Surrogate-model predictions

K2PdCl6(110) [Fm-3m]/PbTiO3(110) [Pm-3m] / ML-predicted r2SCAN+rVV10 / work of separation W_sep 0.47 J/m2
I4/mcm Mo5Si3(110) on Pm-3m LaMg(110) / ML-predicted r2SCAN+rVV10 / work of separation W_sep 2.65 J/m2